Ta8Co9C3N2 (R-3m) by ML-r2SCAN meta-GGA (remark: without LO-TO splitting) -> maximum zone-center phonon frequency (no LO-TO splitting) 792 cm-1
monoclinic K₂Si₃C₂N₆ (Pm) by ML-DFT (PBEsol) (remark: without LO-TO splitting) -> maximum zone-center phonon frequency (no LO-TO splitting) 2197 cm-1